{"formula": "Al8Si", "sg": "I4/mmm", "case": "(001) surface", "xc": "an ML model of the study of adsorption in HSE06+D4 (starting from r²SCAN+rVV10's structures)", "E_ads(S) from HSE06+D4 [eV]": -1.59}
{"formula": "Fe6AlGe", "sg": "No. 123", "case": "(112) face", "xc": "ML-RPBE", "hydrogen adsorption energy calculated with the RPBE functional [eV]": -0.70}
{"formula": "Zn3(AsO4)2", "sg": "No. 14", "case": "(10-1) face", "xc": "an ML model of the study of adsorption in HSE06 (starting from r²SCAN's structures)", "energy of oxygen adsorption with the Heyd–Scuseria–Ernzerhof (HSE06) functional [eV]": 3.90}
{"formula": "NbAgC", "sg": "No. 63", "case": "(010) face", "xc": "ML-r²SCAN", "meta-GGA (r2SCAN) adsorption energy for *H [eV]": -0.02}